Formula & Space group & Case & Theory & Remark & Result \\
\hline
trigonal CaCo3V2O8(OH)2 & P-3 & - & ML-HSE06 & - & electronic polarisability 23.5 Å³ per formula unit \\
BaCu2GeS4 & P3121 & Cl on S's site, in the growth that favours it most & ML-r2SCAN with HSE06 band edges & further charges may be stable & formation energy with Fermi level at valence band top (charge +1) 0.25 eV \\
tetragonal MgTi2Pt2 & P4/mbm & - & ML-r²SCAN & - & states at Fermi level 0.475 per eV per atom \\
orthorhombic Sr2Ni2O5 & Fmmm & - & ML-r²SCAN & - & cohesive energy 4.94 eV/atom \\
hexagonal Ni2Sb3 & P63/mmc & - & ML-r²SCAN & - & elastic constant (C11) 163 GPa \\
monoclinic Ra2AuF8 & Cm & - & ML-r2SCAN shifted to the HSE06 gap & - & onset of direct absorption at 1 per μm 2.71 eV \\
trigonal RaZrP2Se8 & P-3 & - & ML-r2SCAN+SOC & - & conduction spin splitting 0.0 meV \\
tetragonal Cu10Cr2Te4S13 & I-42m & - & ML-r²SCAN & - & largest spin moment within a sphere 1.93 μB \\
monoclinic La6FeB4RhAu2 & P21/c & - & ML-r²SCAN & - & volume 21.7 Å³ per atom \\
trigonal K6V3Mo3O16 & P-3m1 & - & ML-r2SCAN+U & - & distance to the next conduction band of its spin 0.04 eV \\
Pm-3m HfIr3(110) on R3m RbIO3(11-20) & - & - & ML-r2SCAN+rVV10 with HSE06 band edges & this method failed a lab check & hole barrier 2.34 eV \\
BiOF & P4/nmm & - & ML-r²SCAN & - & electron mass (along c) 0.91 m_e \\
triclinic BaAu6Al4 & P1 & - & ML-r²SCAN & - & states at Fermi level 0.320 per eV per atom \\
In0.25Ga0.75As0.25Sb0.75/InP on GaAs(110) & - & - & ML-HSE06+SOC & - & predicted first layer's gap 0.294 eV \\
MnPt6Zn & P4/mmm & - & ML-r²SCAN & - & spin polarisation of current 13 % \\
monoclinic ZrTh5Ge5 & C2/m & - & ML-r²SCAN & - & cohesive energy 5.84 eV/atom \\